formula  space group  case  theory  remark  result
crystalline AuTc on a HfO2 substrate  -  -  ML-DFT (r2SCAN)  a learned potential made the glass  unrelaxed Wad 1.38 J/m^2
film of WC on In2AsP(001)  -  -  ML-DFT (r2SCAN)  -  interface energy per unit area 2.22 J/m^2
triclinic Sr3LiTbTa2O10  P-1, triclinic  -  ML-hybrid DFT (HSE06)  -  electronic part of the relative permittivity (εel) 3.79
ScB3O6  C2/c  (110) surface, from the bulk band edges  ML-DFT (r2SCAN)  -  valence band maximum below the vacuum level 8.00 eV
cubic SrCaNiMoO6 (110) surface  Fm-3m, cubic  from the bulk band edges  ML-r2SCAN+U  -  valence band maximum below the vacuum level 6.53 eV
amorphous Te0.52Si0.24Se0.24  -  -  an ML model of a learned potential  -  ρ 4.21 g/cc
Ag(110) on a BaCO3(100) substrate  -  -  ML-r2SCAN+rVV10 with HSE06 band edges  this method failed a lab check  n-type barrier height 2.78 eV
ZnAl2GeN4  Cc  -  ML-DFT (r2SCAN)  -  incompressibility 200 GPa